# Output of a DFT surrogate for known or invented materials (not first-principles results)

formula; symmetry; functional; shear modulus [GPa]
CrV2Te3; P6322, hexagonal; ML-r2SCAN+rVV10; 41.3